Surrogate-model predictions

Calculations on a complex of Sn at a site normally held by Hf and C substituting for Hf at nearest-neighbour separation in monoclinic HfO2 with surrogate HSE06 (remark: shallow levels aren't counted) yield a ε(+3/+2) above the valence band maximum of 0.3 eV.